ML estimates for real and hypothetical materials (not first-principles results).

| compound | symmetry | system | functional | remark | result |
|---|---|---|---|---|---|
| I4/mmm In(001) on I4/m Ga2Te5(121) | - | - | ML-r2SCAN+rVV10 with HSE06 band edges | this method failed a lab check | electron barrier 0.64 eV |
| Fdd2 Sr3P4(100) on Cm AlGa3N4(010) [wurtzite (11-20)] | - | - | ML-r2SCAN+rVV10 | this method failed a lab check | work of separation 1.16 J/m² |
| Al2V4Cr3P10Au4 | P-6m2, no. 187 | - | ML-DFT (r2SCAN) | - | estimated band gap 0.00 eV |
| PtSb | R32 | - | ML-r2SCAN, from the Fermi surface | - | mean plasma frequency 4.67 eV |
| Zr9Mn7Ge8 | Pm | neutral Zr vacancy, Zr-rich | ML-DFT (r2SCAN) | - | defect formation energy 2.63 eV |
| Pa2Ti22O49 | Pmm2, no. 25 | - | ML-r2SCAN+U | - | shear modulus 65 GPa |
| interface of In0.1875Ga0.8125As0.5P0.5 with Mg0.5625Zn0.4375S, coherently strained to (001)-oriented AlAs0.8125Sb0.1875 | - | - | ML-HSE06+SOC | this method failed a lab check | hole barrier from the first layer into the second 1.79 eV |
| WSi2N4 monolayer/Hf(10-10) | - | - | ML-r2SCAN+rVV10 | - | unrelaxed work of separation 0.65 J/m² |
| ZrLa2Se5(001) surface | Pnma, no. 62 | from the bulk band edges | ML-hybrid DFT (HSE06) | - | ionization potential 5.59 eV |
| Zn2CdBeS4 | I-42m, no. 121 | S-site P, in the growth that favours it most | ML-r2SCAN with HSE06 band edges | further charges may be stable | formation energy with Fermi level in mid gap 0.94 eV |
| GaPdZrLi | F-43m, no. 216 | - | ML-DFT (r2SCAN) | - | bulk modulus 124 GPa |
| AuRhMnMgYb | P-3m1, no. 164 | - | ML-DFT (r2SCAN) | - | shear modulus 34.7 GPa |
| CrSn3O6 | C2/c, no. 15 | - | ML-r2SCAN+rVV10, without spin-orbit coupling, over all directions | - | mean electron mass 0.81 electron masses |
| crystalline CrMo/a-ZrO2 | - | - | ML-DFT (r2SCAN) | a learned potential made the glass | unrelaxed work of separation 2.95 J/m² |
| NiAl/GaAs(001) | - | - | ML-DFT (r2SCAN) | - | interface energy 1.37 J/m² |
| Ga2Ge2SeS | P3m1 | neutral Ga vacancy, Ga-rich | ML-DFT (r2SCAN) | - | defect formation energy 2.28 eV |